Rough figures, taken from calculations and perturbed at random

The N_O–C_O pair in β-Ga2O3 was studied in approximate HSE06 (remark: C_O–N_O(+4) may not be converged; the host may rearrange around C_O–N_O(+4)), where its E_b for C_O[4+] + N_O[0] ⇌ (C_O-N_O)[4+] (positive if bound) equals 0.56 eV.
Ge migration by the interstitial mechanism in ZnS [F-43m] (zinc-blende, charge +2) was studied in approximate HSE06 (remark: The lowest form's or the saddle's largest moves, in the smaller cell and then in HSE06, add up to over 0.8 Å, so HSE06's value is less sure), where its energy barrier for three-dimensional migration equals 0.67 eV.
La on Hf's site next to Si on Hf's site in HfSiO4 [I41/amd] was studied in approximate HSE06 (remark: the host may rearrange around Si_Hf(+2)), where its E_b for La_Hf[0] + Si_Hf[2+] ⇌ (La_Hf-Si_Hf)[2+] (positive if bound) equals 0.67 eV.
Within approximate HSE06, the W_Hf–Sc_Hf pair in ordered Hf0.5Zr0.5O2 [Pc] (long-range-ordered alloy) (remark: some electrons of Sc_Hf–W_Hf(-4) may be the host's own) is found to have a (2-/4-) defect level below the bottom of the conduction band of 0.4 eV.
Within approximate HSE06, C on O's site next to Mg on In's site in bixbyite In2O3 [Ia-3] (remark: C_O–Mg_In(+3) has rearranged away from the named sites; the host may rearrange around C_O(+4)) is found to have an E_b for C_O[4+] + Mg_In[-] ⇌ (C_O-Mg_In)[3+] (positive if bound) of 2.19 eV.
Within approximate HSE06, the V_Ga–Sn_In pair in Ga1 In1 O4 Zn1 [P2/m] (long-range-ordered alloy) (remark: v_Ga(-2) can rearrange into a lower defect; v_Ga can rearrange into a lower defect) is found to have an E_b for Sn_In[+] + V_Ga[2-] ⇌ (Sn_In-V_Ga)[-] (positive if bound) of 0.73 eV.
Within approximate HSE06, the H_i–N_O pair in cubic Y2O3 is found to have an E_b for N_O[2+] + H_i[+] ⇌ (N_O-H_i)[3+] (positive if bound) of -0.39 eV.
Within approximate HSE06, the Ca_Hf–Ca_Hf pair in monoclinic HfO2 (remark: the host may rearrange around Ca_Hf–Ca_Hf(-2)) is found to have a (2-/4-) defect level below the bottom of the conduction band of 3.74 eV.